1. FeF2(001) [P4_2/mnm] on top of BaZrO3(100) [Pm-3m]: ML-r²SCAN+rVV10 with HSE06 band edges valence band offset of the film with respect to the substrate 1.69 eV
2. hexagonal CsRbTe in #189, Sn_Te: an ML model of the study of a defect (r²SCAN+rVV10, against HSE06's band edges) (remark: further charges may be stable) formation energy of the defect with the Fermi level at mid-gap, under growth conditions that favour it 1.46 eV
3. tetragonal BaSrCa2As2O in #107: ML-DFT-HSE06 predicted VBM–CBM gap 1.47 eV
4. monoclinic La3NdAl4H24S4O20 in #4: ML-r²SCAN and r²SCAN+rVV10 static dielectric constant κ 8.3